Neural-network predictions for known or invented materials:

Task: estimate the ML-r2SCAN meta-GGA result for tetragonal In$_{2}$AuPtAg (P4/nmm, tetragonal).
Answer: product of resistivity and electron mean free path along the most favourable axis 10.9 ×10⁻¹⁶ Ω m²

Task: estimate the ML-r2SCAN meta-GGA result for orthorhombic Ga$_{6}$CuTi$_{5}$ (Immm, orthorhombic).
Answer: product of resistivity and electron mean free path along the most favourable axis 13.4 ×10⁻¹⁶ Ω m²

Q: What does ML-r2SCAN meta-GGA give for Sc2MgAu2 (P4/mbm)?
A: The product of resistivity and electron mean free path along the most favourable axis is 9.7 ×10⁻¹⁶ Ω m².

Task: estimate the ML-r2SCAN meta-GGA result for orthorhombic Hf$_{2}$KTe$_{6}$ (Amm2, orthorhombic).
Answer: product of resistivity and electron mean free path along the most favourable axis 20.0 ×10⁻¹⁶ Ω m²

Q: What does ML-r2SCAN meta-GGA give for monoclinic InNi$_{2}$Ho$_{4}$Ge$_{4}$ (C2/m, monoclinic)?
A: The product of resistivity and electron mean free path along the most favourable axis is 26.7 ×10⁻¹⁶ Ω m².

Q: What does ML-r2SCAN meta-GGA give for tetragonal GaPd$_{14}$Mn (P4/mmm, tetragonal)?
A: The product of resistivity and electron mean free path along the most favourable axis is 9.5 ×10⁻¹⁶ Ω m².

Q: What does ML-r2SCAN meta-GGA give for Bi4Co3Si2 (C2/m)?
A: The product of resistivity and electron mean free path along the most favourable axis is 15.3 ×10⁻¹⁶ Ω m².

Q: What does ML-r2SCAN meta-GGA give for tetragonal Ga$_{6}$Al$_{3}$Mn$_{6}$Sr$_{16}$Ba$_{8}$ (P-42m, tetragonal)?
A: The product of resistivity and electron mean free path along the most favourable axis is 65.8 ×10⁻¹⁶ Ω m².